Properties predicted by machine learning for materials that may not exist.

* Ba8Bi2AsSe2S2 (#44): ML-r2SCAN+rVV10 (remark: probably metallic, and in good metals electrons carry most of the heat) minimum lattice thermal conductivity 0.34 W/m-K
* MnRe12Os2C6 (#194): ML-DFT (r2SCAN) (remark: probably metallic, and in good metals electrons carry most of the heat) minimum lattice thermal conductivity 1.4 W/m-K
* MgCuNi4 (C2/m): ML-DFT (r2SCAN) (remark: probably metallic, and in good metals electrons carry most of the heat) minimum lattice thermal conductivity 1.3 W/m-K
* Sr3Mg2Ga9 (Immm): ML-DFT (r2SCAN) (remark: probably metallic, and in good metals electrons carry most of the heat) minimum lattice thermal conductivity 0.68 W/m-K
* Cs2AgZn(SHfN)5 (#31): ML-DFT (r2SCAN) minimum lattice thermal conductivity 0.61 W/m-K
* Rh2CoSb (#139): ML-DFT (r2SCAN) (remark: probably metallic, and in good metals electrons carry most of the heat) minimum lattice thermal conductivity 1.0 W/m-K
* Sc6ZnCu5 (#65): ML-DFT (r2SCAN) (remark: probably metallic, and in good metals electrons carry most of the heat) minimum lattice thermal conductivity 0.9 W/m-K
* Mg4Pd3Zn (#25): ML-DFT (r2SCAN) (remark: probably metallic, and in good metals electrons carry most of the heat) minimum lattice thermal conductivity 0.77 W/m-K
* La2Ag2O5 (#12): ML-DFT (r2SCAN) (remark: probably metallic, and in good metals electrons carry most of the heat) minimum lattice thermal conductivity 0.9 W/m-K
* LaTa2BiO8 (#31): ML-DFT (r2SCAN) minimum lattice thermal conductivity 1.0 W/m-K
* Zr4Zn3Al (P4/mmm): ML-DFT (r2SCAN) (remark: probably metallic, and in good metals electrons carry most of the heat) minimum lattice thermal conductivity 0.78 W/m-K
* La2Co2Zn (#10): ML-DFT (r2SCAN) (remark: probably metallic, and in good metals electrons carry most of the heat) minimum lattice thermal conductivity 0.48 W/m-K
* YBSi2O7 (#140): ML-DFT (r2SCAN) minimum lattice thermal conductivity 2.2 W/m-K
* YIn4Sr (#123): ML-DFT (r2SCAN) (remark: probably metallic, and in good metals electrons carry most of the heat) minimum lattice thermal conductivity 0.46 W/m-K
* TlBi(SeO4)2 (#1): ML-DFT (r2SCAN) minimum lattice thermal conductivity 0.57 W/m-K
* Sc2Zn2SnS2 (#166): ML-DFT (r2SCAN) (remark: probably metallic, and in good metals electrons carry most of the heat) minimum lattice thermal conductivity 0.76 W/m-K